# Estimates from a network trained on simulations for real and hypothetical materials

Within ML-r2SCAN, tetragonal ScAg$_2$Ir$_9$ in P4/mmm is found to have a reflectance (550 nm) of 71.2 %. monoclinic SeCoPO$_4$ in P2$_1$/c was studied in ML-r2SCAN+U, where its transverse sound speed equals 2.68 km/s. cubic rubidium closo-dodecaborate in Fm$\bar{3}$ was studied in ML-r2SCAN, where its birefringence equals 0.000. orthorhombic Ca$_4$AgAl$_3$ in Pmm2 was studied in ML-r2SCAN, where its daylight through a 10 nm film equals 40.0 %. Within ML-r2SCAN+rVV10 shifted to the HSE06 gap, MnZnOSe in P4/nmm is found to have a refractive index at long wavelengths of 2.44. Within ML-r2SCAN, monoclinic RbGaCO$_3$ in C2/m is found to have an estimated least direct gap with spin-orbit coupling of 4.38 eV. hexagonal Nd$_4$Nb$_{15}$V$_5$ in P6/mmm was studied in ML-r2SCAN, where its daylight through a 10 nm film equals 16.5 %. Na2CdSiSe2S2 in Fmm2 was studied in ML-r2SCAN, where its electron polaron binding equals 40 meV. ZnIr4 in Imma was studied in ML-r2SCAN, where its interband ε2 (3 eV) equals 19.6. tetragonal YPd$_2$GeSi in I4mm was studied in ML-r2SCAN, where its Young's modulus equals 135 GPa. Within ML-r2SCAN+rVV10, orthorhombic Ag$_2$O$_3$ (010) deposited on orthorhombic BaSiO$_3$ (001) is found to have a shortest distance across of 2.11 Å. Within ML-r2SCAN+rVV10, monoclinic Y$_2$S$_5$ in Cc is found to have an estimated gap slope with log volume of 1.31 eV. hexagonal Ca$_2$TaO$_2$ in P6$_3$/mmc was studied in ML-r2SCAN+rVV10, where its daylight through a 10 nm film equals 51.4 %. R-3m CaCN2(01-12) on Fm-3m PbTe(111) was studied in ML-r2SCAN+rVV10 with HSE06 band edges, where its conduction offset (film less substrate) equals 2.90 eV. Within ML-r2SCAN, monoclinic MnSc$_2$Se$_2$S$_2$ in Cm is found to have a zero point energy of 34.3 meV/atom. Within ML-r2SCAN, tetragonal YMgNi$_4$Al$_2$ in P4/mmm is found to have an interband ε2 (5 eV) of 7.06.